Surrogate-model predictions

compound & theory & work of separation (WoS) [J/m2] \\
\hline
LuMg(110) (Pm$\bar{3}$m) with an YbIn(110) (Pm$\bar{3}$m) overlayer & ML-predicted r²SCAN+rVV10 & 2.35 \\
ScRh$_{3}$(110) (Pm$\bar{3}$m) with a TmAu(110) (Pm$\bar{3}$m) overlayer & ML-predicted r²SCAN+rVV10 & 3.76 \\